Surrogate-model predictions

Crystal  Space group  System  Functional  Remark  Result
GaSb  F-43m  W_i diffusion, zinc-blende, 2+ charge state  estimated HSE06  -  migration barrier 1.09 eV
wurtzite ZnO  P6_3mc  Co–Na defect pair (Co_i–Na_i)  surrogate HSE06  shallow levels aren't counted  transition level above valence band (+3/+2) 0.81 eV
TaN  P-6m2  Lu migration by the vacancy mechanism, WC-type, on N's site, paired with a vacancy of N  ML-predicted r²SCAN  -  migration barrier 4.85 eV
zinc blende SiGe  F-43m  Be–Cu defect pair (Be_Si–Cu_Si), ordered alloy  ML-HSE06  -  binding energy (positive if they attract) (Be_Si(-2) + Cu_Si(0) → Be_Si–Cu_Si(-2)) 0.06 eV
Si2N2O  Cmc2_1  Pt_i diffusion, orthorhombic, 2+ charge state  estimated r²SCAN  -  migration barrier 0.82 eV
BeO  P6_3mc  Be-vacancy-assisted migration of Be-site Y, wurtzite, 1- charge state  ML-predicted r²SCAN  -  migration barrier 2.47 eV
α-quartz GeO2  P3_121  Ba–P defect pair (Ba_Ge–P_Ge)  surrogate HSE06  -  binding energy (positive if they attract) (Ba_Ge(-1) + P_Ge(+1) → Ba_Ge–P_Ge(0)) 1.69 eV
bixbyite In2O3  Ia-3  Sc on In's site next to interstitial Cu  estimated HSE06  -  binding energy (positive if they attract) (Sc_In(0) + Cu_i(+1) → Sc_In–Cu_i(+1)) 0.28 eV
zinc-blende CdTe  F-43m  Ga on Cd's site next to Ge on Cd's site  ML-predicted HSE06  shallow levels aren't counted  transition level above valence band (+3/+1) 0.58 eV
wurtzite AlN  -  Fe–vacancy defect pair (Fe_Al–V_N)  ML-HSE06  -  binding energy (positive if they attract) (Fe_Al(-1) + v_N(-1) → Fe_Al–v_N(-2)) 1.5 eV
InGaZnO4  P2/m  Al on Zn's site next to interstitial Be, an ordered alloy  ML-HSE06  -  binding energy (positive if they attract) (Al_Zn(+1) + Be_i(+2) → Al_Zn–Be_i(+3)) -0.86 eV
4H-SiC  P63mc  Cl on Si's site next to interstitial Ni  ML-predicted HSE06  -  binding energy (positive if they attract) (Cl_Si(-1) + Ni_i(-1) → Cl_Si–Ni_i(-2)) 1.62 eV
ferroelectric orthorhombic HfO2  -  Li–S defect pair (Li_Hf–S_O)  ML-predicted HSE06  -  binding energy (positive if they attract) (Li_Hf(-1) + S_O(+2) → Li_Hf–S_O(+1)) 4.56 eV
InGaAs2  P-4m2  Sn_i diffusion, ordered zinc-blende, 1+ charge state  ML-estimated r²SCAN  -  migration barrier 0.67 eV
Al2O3  R-3c  Mn_i diffusion, corundum, neutral charge state  estimated r²SCAN  -  migration barrier 2.25 eV
wurtzite GaN  -  As–Be defect pair (As_Ga–Be_i)  ML-estimated HSE06  -  binding energy (positive if they attract) (As_Ga(0) + Be_i(+2) + 2 e⁻ → As_Ga–Be_i(0)) 1.45 eV
monoclinic ZrO2  P2_1/c  Sc–Cl defect pair (Sc_Zr–Cl_i)  estimated HSE06  -  binding energy (positive if they attract) (Fermi level at the conduction band's bottom) 0.17 eV
zinc blende GaAs  F-43m  Li–vacancy defect pair (Li_Ga–V_Ga)  estimated HSE06  -  binding energy (positive if they attract) (Li_Ga(0) + v_Ga(0) → Li_Ga–v_Ga(0)) 1.08 eV
beta-Ga2O3  -  Fe–La defect pair (Fe_Ga–La_Ga)  estimated HSE06  -  binding energy (positive if they attract) (between neutral defects) 0.1 eV
zinc blende ZnSe  -  In–vacancy defect pair (In_Zn–V_Zn)  ML-HSE06  shallow levels aren't counted  transition level below conduction band (+1/0) 2.08 eV
MgO  Fm-3m  Ti–Fe defect pair (Ti_Mg–Fe_i)  ML-estimated HSE06  shallow levels aren't counted  transition level above valence band (+2/+1) 4.17 eV
alpha-quartz SiO2  -  Mg–Na defect pair (Mg_Si–Na_Si)  surrogate HSE06  shallow levels aren't counted  transition level above valence band (0/-1) 2.11 eV
CaF2  Fm-3m  Si–Mn defect pair (Si_Ca–Mn_i)  ML-HSE06  -  binding energy (positive if they attract) (Si_Ca(+2) + Mn_i(+4) → Si_Ca–Mn_i(+6)) -1.09 eV
diamond cubic Si  Fd-3m  Sn on Si's site next to interstitial vanadium (V, which isn't a vacancy)  ML-predicted HSE06  -  binding energy (positive if they attract) (between neutral defects) 0.12 eV
h-BN  -  La–F defect pair (La_B–F_i)  estimated HSE06  -  binding energy (positive if they attract) (between neutral defects) 3.16 eV
rhombohedral LaAlO3  R-3c  Ca on La's site next to interstitial Fe  surrogate HSE06  shallow levels aren't counted  transition level above valence band (+2/+1) 1.73 eV
HfZrO4  Pc  N–P defect pair (N_O–P_Zr), ordered alloy  ML-estimated HSE06  shallow levels aren't counted  transition level above valence band (0/-2) 4.66 eV
ZrSiO4  I41/amd  Ag on Zr's site next to Te on O's site  ML-predicted HSE06  -  binding energy (positive if they attract) (between neutral defects) 4.27 eV
TiSi2  Fddd  Si-vacancy-assisted migration of Si-site S, C54  ML-predicted r²SCAN  -  migration barrier 0.97 eV
romarchite (SnO)  -  Cl–P defect pair (Cl_O–P_O)  ML-predicted HSE06  -  binding energy (positive if they attract) (Fermi level at the valence band's top) 0.36 eV
anatase (TiO2)  -  In–Si defect pair (In_Ti–Si_Ti)  ML-predicted HSE06  shallow levels aren't counted  transition level above valence band (+1/0) 0.85 eV
La2O3  P-3m1  O-vacancy-assisted migration of O-site P, hexagonal, 1+ charge state  estimated r²SCAN  -  migration barrier 1.72 eV